{"compound": "non-crystalline In-Al-Zn-Ga-O (cation ratio In:Al:Zn:Ga = 50:21:20:9)", "method": "ML-r²SCAN", "remark": "a learned potential made the glass", "static dielectric constant": 13.6}
{"compound": "non-crystalline La-Ti-Al-Sr-O (cation ratio La:Ti:Al:Sr = 48:37:9:6)", "method": "ML-r²SCAN", "remark": "a learned potential made the glass", "static dielectric constant": 21.8}
{"compound": "non-crystalline Si-In-Sn-Ga-O (cation ratio Si:In:Sn:Ga = 70:14:12:4)", "method": "ML-r²SCAN", "remark": "a learned potential made the glass", "static dielectric constant": 6.03}
{"compound": "non-crystalline Sn-Zr-Ga-O (cation ratio Sn:Zr:Ga = 79:15:6)", "method": "ML-r²SCAN", "remark": "a learned potential made the glass", "static dielectric constant": 15.4}
{"compound": "amorphous Si61Co39 oxide", "method": "ML-r²SCAN", "remark": "a learned potential made the glass", "static dielectric constant": 5.78}
{"compound": "non-crystalline Se-Sb-Si-S (13 at.% Sb, 7 at.% Si and 7 at.% S, balance Se)", "method": "ML-r²SCAN", "remark": "a learned potential made the glass", "static dielectric constant": 11.6}
{"compound": "amorphous Ga64Zn18Sb13Sn5 oxide", "method": "ML-r²SCAN", "remark": "a learned potential made the glass", "static dielectric constant": 12.4}
{"compound": "amorphous Si16Sr59Se25", "method": "ML-r²SCAN", "remark": "a learned potential made the glass", "static dielectric constant": 15.0}
{"compound": "non-crystalline Ba-Ti-Nb-O (cation ratio Ba:Ti:Nb = 85:10:5)", "method": "ML-r²SCAN", "remark": "a learned potential made the glass", "static dielectric constant": 17.3}
{"compound": "non-crystalline Si₂₇.₃La₈.₆O₅₇N₇", "method": "ML-r²SCAN", "remark": "a learned potential made the glass", "static dielectric constant": 8.9}
{"compound": "non-crystalline Si-Sc-O (cation ratio Si:Sc = 57:43)", "method": "ML-r²SCAN", "remark": "a learned potential made the glass", "static dielectric constant": 8.6}
{"compound": "amorphous Si66Al30Nb4 oxide", "method": "ML-r²SCAN", "remark": "a learned potential made the glass", "static dielectric constant": 4.90}
{"compound": "non-crystalline P-Ge-Te (25 at.% Ge and 18 at.% Te, balance P)", "method": "ML-r²SCAN", "remark": "a learned potential made the glass", "static dielectric constant": 17.8}
{"compound": "non-crystalline Ti-Ga-O (cation ratio Ti:Ga = 73:27)", "method": "ML-r²SCAN", "remark": "a learned potential made the glass", "static dielectric constant": 24.3}
{"compound": "amorphous H49Fe17N19Ta15 at 2.170 g/cm³", "method": "ML-r²SCAN", "remark": "a learned potential made the glass", "static dielectric constant": 13.6}
{"compound": "non-crystalline Al-Ti-La-O (cation ratio Al:Ti:La = 41:41:18)", "method": "ML-r²SCAN", "remark": "a learned potential made the glass", "static dielectric constant": 18.5}